FeTiO$_3$F (010) surface in Cc, #9, from the bulk band edges / ML-r2SCAN+U+rVV10 / ionization potential: 7.78 eV